# Machine-learning estimates for known or invented materials

Task: estimate the ML-r2SCAN+rVV10 result for Ti₂SnO₅ [C2/c] (at 300 K).
Answer: isotopically pure lattice thermal conductivity 3.03 W/(m K)